Neural-network predictions for possibly hypothetical materials

Calculations on the NdGa2 (0001) (P6/mmm)/strontium metaantimonate (10-11) (P-31m) interface with ML-r2SCAN+rVV10 with HSE06 band edges (remark: this method failed a lab check; 4f levels left out) yield an n-SBH of 0.2 eV.

With ML-r2SCAN+rVV10 with HSE06 band edges, we obtain for Fm-3m Ag(100) on I-42d CdSiAs2(110) (remark: this method failed a lab check) an n-SBH of 0.8 eV.

Calculations on the iron platinum (001) (P4/mmm)/zinc sulfide (100) (F-43m) interface with ML-r2SCAN+rVV10 with HSE06 band edges (remark: this method failed a lab check) yield an n-SBH of 1.9 eV.

Calculations on the lanthanum monotelluride (100) (Fm-3m)/strontium cyanamide (11-20) (R-3m) interface, fit 3 with ML-r2SCAN+rVV10 with HSE06 band edges (remark: this method failed a lab check) yield an n-SBH of 0.9 eV.

With ML-r2SCAN+rVV10 with HSE06 band edges, we obtain for P63/mmc Ru(10-11) on Cmc21 Y3GaO6(110), fit 2 (remark: this method failed a lab check) an n-SBH of 2.2 eV.

With ML-r2SCAN+rVV10 with HSE06 band edges, we obtain for the Sc5Si3 (10-10) (P6_3/mcm)/zinc selenide (110) (F-43m) interface (remark: this method failed a lab check) an n-SBH of 0.5 eV.

With ML-r2SCAN+rVV10 with HSE06 band edges, we obtain for the HfIr3 (110) (Pm-3m)/AlGa3N4 (010) (Cm) [wurtzite (11-20)] interface (remark: this method failed a lab check) an n-SBH of 1.6 eV.

With ML-r2SCAN+rVV10 with HSE06 band edges, we obtain for the Co2MnGe (100) (Fm-3m)/lanthanum oxytelluride (101) (I4/mmm) interface, fit 2 (remark: this method failed a lab check) an n-SBH of 1.1 eV.

Calculations on the cobalt (111) (Fm-3m)/potassium bismuthide (10-10) (P6_3/mmc) interface with ML-r2SCAN+rVV10 with HSE06 band edges (remark: this method failed a lab check) yield an n-SBH of -0.3 eV.

Calculations on Pm-3m TmIn3(110) on F-43m ZnTe(100), fit 2 with ML-r2SCAN+rVV10 with HSE06 band edges (remark: this method failed a lab check; 4f levels left out) yield an n-SBH of 1.1 eV.

Calculations on the Co2FeAl (100) (Fm-3m)/lanthanum oxysulfide (0001) (P-3m1) interface with ML-r2SCAN+rVV10 with HSE06 band edges (remark: this method failed a lab check) yield an n-SBH of 1.1 eV.

With ML-r2SCAN+rVV10 with HSE06 band edges, we obtain for the pentatantalum trisilicide (110) (I4/mcm)/rubidium auride (110) (Pm-3m) interface (remark: this method failed a lab check) an n-SBH of -0.2 eV.

Calculations on the cobalt aluminide (110) (Pm-3m)/tellurium trioxide (01-12) (R-3c) interface with ML-r2SCAN+rVV10 with HSE06 band edges (remark: this method failed a lab check) yield an n-SBH of -0.2 eV.

With ML-r2SCAN+rVV10 with HSE06 band edges, we obtain for the HfRu (110) (Pm-3m)/lanthanum oxysulfide (0001) (P-3m1) interface, fit 2 (remark: this method failed a lab check) an n-SBH of 0.8 eV.

With ML-r2SCAN+rVV10 with HSE06 band edges, we obtain for P6/mmm LaGa2(0001) on Ama2 Sr2GeSe4(100), fit 4 (remark: this method failed a lab check) an n-SBH of 0.3 eV.

Calculations on the vanadium (110) (Im-3m)/gallium nitride (0001)A (P6_3mc) interface, fit 2 with ML-r2SCAN+rVV10 with HSE06 band edges (remark: this method failed a lab check) yield an n-SBH of 1.2 eV.

With ML-r2SCAN+rVV10 with HSE06 band edges, we obtain for P63/mmc Ti3Al(0001) on Fd-3m ZnAl2S4(110) (remark: this method failed a lab check) an n-SBH of 0.8 eV.

With ML-r2SCAN+rVV10 with HSE06 band edges, we obtain for the PdCoO2 (01-12) (R-3m)/InGaAs2 (112) (P-4m2) [zincblende (110)] interface (remark: this method failed a lab check) an n-SBH of 0.0 eV.

Calculations on R-3m PdCoO2(01-12) on Fm-3m CaS(100) with ML-r2SCAN+rVV10 with HSE06 band edges (remark: this method failed a lab check) yield an n-SBH of 1.9 eV.

Calculations on the titanium (0001) (P6_3/mmc)/magnesium niobate (100) (Pbcn) interface with ML-r2SCAN+rVV10 with HSE06 band edges (remark: this method failed a lab check) yield an n-SBH of 0.6 eV.

Calculations on the cobalt disilicide (111) (Fm-3m)/tellurium (10-10) (P3_121) interface with ML-r2SCAN+rVV10 with HSE06 band edges (remark: this method failed a lab check) yield an n-SBH of 0.4 eV.

Calculations on P-6m2 TaN(11-20) on P21 HfZrO4(102) [ferroelectric hafnia (210)] with ML-r2SCAN+rVV10 with HSE06 band edges (remark: this method failed a lab check) yield an n-SBH of 1.3 eV.

With ML-r2SCAN+rVV10 with HSE06 band edges, we obtain for the LuRh2 (110) (Fd-3m)/arsenic telluride (100) (C2/m) interface (remark: this method failed a lab check) an n-SBH of 0.3 eV.

Calculations on the silver (111) (Fm-3m)/aluminum carbide (0001) (R-3m) interface with ML-r2SCAN+rVV10 with HSE06 band edges (remark: this method failed a lab check) yield an n-SBH of 0.8 eV.